Surrogate-model predictions

- ferroelectric orthorhombic HfO2, Sr in place of one Hf atom beside As on the Hf site: ML-estimated HSE06 complex binding energy, As_Hf(-3) + Sr_Hf(-2) → As_Hf–Sr_Hf(-5) -0.47 eV
- diamond cubic Si (Fd-3m), complex of an interstitial Fe atom and an extra N atom between lattice sites at nearest-neighbour separation: ML-predicted HSE06 defect-pair binding energy for Fe_i(0) + N_i(0) → Fe_i–N_i(0) 1.46 eV
- cubic In2O3, Sn on the In site next to interstitial Na: ML-predicted HSE06 binding energy evaluated at the conduction band's bottom -0.34 eV
- wurtzite ZnO, complex of magnesium at a zinc site and interstitial manganese: ML-predicted HSE06 association energy for Mg_Zn(0) + Mn_i(+4) → Mg_Zn–Mn_i(+4) -0.09 eV
- crystalline InGaZnO4, with Ga and Zn ordered in rows, Al on the In sublattice paired with B at a site normally held by In at nearest-neighbour distance: ML-estimated HSE06 binding energy when E_F lies at the valence band's top 0.28 eV
- cubic InP (F-43m), C_P-Co_i pair: surrogate HSE06 binding energy (attraction positive) for C_P(-1) + Co_i(+1) → C_P–Co_i(0) 0.57 eV
- HfSiO4 (I41/amd), Fe on Si's site next to a vacancy of Hf: estimated HSE06 reaction energy gain for Fe_Si(-1) + v_Hf(-3) → Fe_Si–v_Hf(-4) 0.49 eV
- molybdenite (MoS2) (P63/mmc), substitutional Zr on the Mo site directly beside the Mo monovacancy: ML-estimated HSE06 binding energy (positive if they attract) (Zr_Mo(-2) + v_Mo(0) + 2 h⁺ → Zr_Mo–v_Mo(0)) 1.1 eV
- HfZrO4 (Pc), La-on-Zr substitution adjacent to the O interstitial, an ordered alloy: estimated HSE06 binding energy for E_F pinned at the host's own trapped hole's level 0.57 eV
- 4H-SiC, substitutional Si on the C sublattice paired with a Zr_C substitution: estimated HSE06 reaction energy gain for Si_C(0) + Zr_C(+2) → Si_C–Zr_C(+2) 0.77 eV
- cuprite Cu2O, complex of the Mo_Cu substitutional defect and F on the O sublattice at nearest-neighbour separation: ML-predicted HSE06 neutral complex dissociation energy 1.4 eV
- zinc-blende GaAs (F-43m), first-neighbour pair formed by a single Si atom replacing As and Mo occupying one Ga site: estimated HSE06 pair binding energy at total charge -1 0.19 eV
- tetragonal SrTiO3, nearest-neighbor pair of a Li_Sr substitution and Ag substituting for Ti: surrogate HSE06 binding energy associated with Ag_Ti(-3) + Li_Sr(-1) → Ag_Ti–Li_Sr(-4) 0 eV
- zinc-blende CdTe, 1NN complex of Na at a site normally held by Cd with the Ag-on-Cd substitution: ML-estimated HSE06 binding energy, neutral complex from neutral partners 0.17 eV
- germanium, one La atom in place of a host Ge atom adjacent to a single C interstitial: estimated HSE06 binding energy (positive if they attract) (between neutral defects) 1.13 eV
- rhombohedral LaAlO3 (R-3c), Hf_La-Se_O pair: surrogate HSE06 complex binding energy for total charge +3 0.36 eV